Estimates, from a fitted model

Columns: ML-estimated Debye temperature θ_D [K]; ML-estimated atomic volume [Å³]; ML-estimated thermal conductivity [W/(m K)]
NiGa$_8$Lu$_2$ = 290, 17.38, 34.0
Mn$_5$Si$_{0.81}$P$_{0.19}$B$_2$ = 590, 10.21, 9.7
AlTbAg$_2$Ge$_4$O$_{12}$ = 390, 13.51, 1.63
BaS$_2$Ir$_2$ = 200, 21.1, 5.5
Co$_2$Mg$_3$EuGe$_3$P$_8$ = 380, 19.15, 3.02
DyFe4Sb12 = 300, 22.2, 1.49
Eu$_{0.092}$Ba$_{0.828}$Fe$_4$Sb$_{12.04}$ = 290, 23.0, 1.87
Au$_4$C$_4$S = 150, 17.08, 3.63